orthorhombic Cu3Sn(001) on top of monoclinic Ta2O5(110) by ML-r2SCAN+rVV10 (remark: this method failed a lab check) => work of separation 0.8 J/m²
Fm-3m ThO2(110) on P63mc BeO(10-10) by ML-r2SCAN+rVV10 (remark: this method failed a lab check) => work of separation 1.2 J/m²
hexagonal WS2(0001) on top of cubic TmMg(100) by ML-r2SCAN+rVV10 (remark: this method failed a lab check) => work of separation 1.6 J/m²
AlB2-type YbSi2(11-20) on top of orthorhombic Si2CN4(100) by ML-r2SCAN+rVV10 (remark: this method failed a lab check) => work of separation 1.2 J/m²
Pnma BaCu2S2(101) on Cmc21 SrBi2Ta2O9(110) by ML-r2SCAN+rVV10 (remark: this method failed a lab check) => work of separation 1.0 J/m²
cubic FeSi(110) on top of anti-cotunnite Mg2Sn(100) by ML-r2SCAN+rVV10 (remark: this method failed a lab check) => work of separation 2.1 J/m²
P-3m1 MgCl2(0001) on Fd-3m Si(100), fit 2 by ML-r2SCAN+rVV10 (remark: this method failed a lab check) => work of separation 0.2 J/m²
orthorhombic Ba2ZnAs2(010) on top of rhombohedral ZnPdF6(01-12) by ML-r2SCAN+rVV10 (remark: this method failed a lab check) => work of separation 2.2 J/m²
cubic CaO(100) on top of monoclinic Ba3As14(010) by ML-r2SCAN+rVV10 (remark: this method failed a lab check) => work of separation 0.3 J/m²
tetragonal MgF2(110) on top of trigonal CaMg2Bi2(0001) by ML-r2SCAN+rVV10 (remark: this method failed a lab check) => work of separation 0.5 J/m²
hexagonal Mg(10-10) on top of tetragonal BaHfN2(001), coincidence cell 2 by ML-r2SCAN+rVV10 (remark: this method failed a lab check) => work of separation 0.7 J/m²
rock-salt ThP(100) on top of tetragonal SrTiN2(001) by ML-r2SCAN+rVV10 (remark: this method failed a lab check) => work of separation 1.0 J/m²
cubic SrF2(110) on top of tetragonal CdZnTe2(100) [zincblende (110)] by ML-r2SCAN+rVV10 (remark: this method failed a lab check) => work of separation 0.4 J/m²
sulvanite-type Cu3TaTe4(100) on top of rhombohedral NaScO2(10-14) by ML-r2SCAN+rVV10 (remark: this method failed a lab check) => work of separation 0.7 J/m²
P-1 HfZrO4(001) [baddeleyite (001)] on I-42d AgInTe2(110), fit 2 by ML-r2SCAN+rVV10 (remark: this method failed a lab check) => work of separation 0.5 J/m²
cubic SrTiO3(110) on top of tetragonal Ba2SnO4(001) by ML-r2SCAN+rVV10 (remark: this method failed a lab check) => work of separation 0.5 J/m²
orthorhombic BaPd(010) on top of monoclinic SrSiO3(10-1) by ML-r2SCAN+rVV10 (remark: this method failed a lab check) => work of separation 0.6 J/m²
TiO2(110) (P42/mnm) on top of rhombohedral KNdTe2(0001) by ML-r2SCAN+rVV10 (remark: this method failed a lab check) => work of separation 0.5 J/m²
F-43m InP(110) on R-3c InF3(10-14) by ML-r2SCAN+rVV10 (remark: this method failed a lab check) => work of separation 1.2 J/m²
Pm-3m LaZn(110) on Fm-3m SrS(100) by ML-r2SCAN+rVV10 (remark: this method failed a lab check) => work of separation 0.7 J/m²
fcc Rh(100) on top of orthorhombic InGaN2(100) [wurtzite (11-20)] by ML-r2SCAN+rVV10 (remark: this method failed a lab check) => work of separation 2.9 J/m²
hexagonal BeO(10-10) on top of cubic ZnS(110) by ML-r2SCAN+rVV10 (remark: this method failed a lab check) => work of separation 0.4 J/m²
Fm-3m CaTe(100) on F-43m ThNiSn(110) by ML-r2SCAN+rVV10 (remark: this method failed a lab check) => work of separation 1.0 J/m²
tetragonal SrGa4(103) on top of hexagonal TaB2(10-11) by ML-r2SCAN+rVV10 (remark: this method failed a lab check) => work of separation 1.8 J/m²